Estimated by a model fitted to DFT

Q: What does surrogate r2SCAN+rVV10 give for Fm-3m TiN(100) on Pm-3m LaMg(100)?
A: The work of separation (WoS) is 1.43 J m⁻².

Q: What does surrogate r2SCAN+rVV10 give for a cubic V3Sn(111)/AlB2-type YSi2(11-20) stack?
A: The work of separation (WoS) is 3.38 J m⁻².

Task: estimate the surrogate r2SCAN+rVV10 result for a rhombohedral SbI3(01-12)/orthorhombic CaTiO3(001) stack.
Answer: work of separation (WoS) 0.39 J m⁻²

Task: estimate the surrogate r2SCAN+rVV10 result for a trigonal Sc2C(0001)/hexagonal MgB2(10-11) stack.
Answer: work of separation (WoS) 3.18 J m⁻²

Task: estimate the surrogate r2SCAN+rVV10 result for P6/mmm SrAg5(0001) on I4/mmm Rb2HgO2(001) (remark: this method failed a lab check: work of separation).
Answer: work of separation (WoS) 0.32 J m⁻²

Task: estimate the surrogate r2SCAN+rVV10 result for a rhombohedral Bi2Se3(0001)/orthorhombic Y3TaO7(110) stack.
Answer: work of separation (WoS) 0.47 J m⁻²

Task: estimate the surrogate r2SCAN+rVV10 result for Fm-3m YH2(111) on Im-3m Nb(111).
Answer: work of separation (WoS) 2.02 J m⁻²

Q: What does surrogate r2SCAN+rVV10 give for a tetragonal CuAlS2(101)/cubic ScF3(110) stack?
A: The work of separation (WoS) is 1.14 J m⁻².

Q: What does surrogate r2SCAN+rVV10 give for Ce(111) on Ta2Si(101) (CuAl2 structure) (remark: this method has passed no lab check, and failed one on pairs that react)?
A: The interfacial cleavage energy is 3.21 J m⁻².

Q: What does surrogate r2SCAN+rVV10 give for a MAX-phase Zr2InN(10-10)/cubic HoTl(110) stack?
A: The work of separation (WoS) is 1.63 J m⁻².

Task: estimate the surrogate r2SCAN+rVV10 result for a hexagonal Hf(10-11)/cubic MgAl2O4(111) stack (remark: this method failed a lab check: work of separation).
Answer: work of separation (WoS) 2.9 J m⁻²

Q: What does surrogate r2SCAN+rVV10 give for a tetragonal ZnP2(001)/cubic CsHgF3(100) stack?
A: The work of separation (WoS) is 1.24 J m⁻².

Q: What does surrogate r2SCAN+rVV10 give for a tetragonal NbP(101)/fcc Pd(100) stack?
A: The work of separation (WoS) is 4.11 J m⁻².

Q: What does surrogate r2SCAN+rVV10 give for a cubic LaH2(110)/tetragonal Ti5Se4(110) stack?
A: The work of separation (WoS) is 1 J m⁻².

Task: estimate the surrogate r2SCAN+rVV10 result for a cubic Nb3Sn(100)/cubic CsPbBr3(100) stack (remark: this method failed a lab check: work of separation).
Answer: work of separation (WoS) 1.39 J m⁻²

Task: estimate the surrogate r2SCAN+rVV10 result for an α-Ti3AlC2(0001)/rhombohedral Ba2NF(0001) stack (remark: this method failed a lab check: work of separation).
Answer: work of separation (WoS) 1.53 J m⁻²